A fitted model's guesses for known or invented materials

With ML-r²SCAN+U, we obtain for Na2CoTiO4 (C2/m) (remark: without LO-TO splitting) a maximum zone-center phonon frequency (no LO-TO splitting) of 609 cm-1.

With ML-DFT (r2SCAN), we obtain for Ca4MnO6 (R-3c) (remark: without LO-TO splitting) a maximum zone-center phonon frequency (no LO-TO splitting) of 624 cm-1.

With ML-DFT (r2SCAN), we obtain for LaPdNbO6 (P312) (remark: without LO-TO splitting) a maximum zone-center phonon frequency (no LO-TO splitting) of 706 cm-1.

Calculations on Pb2CuSi2O7 (R-3) with ML-DFT (r2SCAN) (remark: without LO-TO splitting) yield a maximum zone-center phonon frequency (no LO-TO splitting) of 1021 cm-1.

With ML-r²SCAN+rVV10, we obtain for Cs2ZnBr4 (Pnma) (remark: without LO-TO splitting) a maximum zone-center phonon frequency (no LO-TO splitting) of 228 cm-1.

With ML-DFT (r2SCAN), we obtain for Sr2InAlO5 (Pbcn) (remark: without LO-TO splitting) a maximum zone-center phonon frequency (no LO-TO splitting) of 822 cm-1.

Calculations on La5SiGeBO13 (Pm) with ML-DFT (r2SCAN) (remark: without LO-TO splitting) yield a maximum zone-center phonon frequency (no LO-TO splitting) of 1081 cm-1.

Calculations on Zn2SnTe4 (P-42m) with ML-r²SCAN+rVV10 (remark: without LO-TO splitting) yield a maximum zone-center phonon frequency (no LO-TO splitting) of 199 cm-1.